Surrogate-model predictions

estimated HSE06 gives the aluminum-copper pair (Al(Hf)–Cu(i)) in m-HfO2 a binding energy (positive if bound) for Al(Hf)^{-} + Cu(i)^{-} -> (Al(Hf)-Cu(i))^{2-} of 0.47 eV.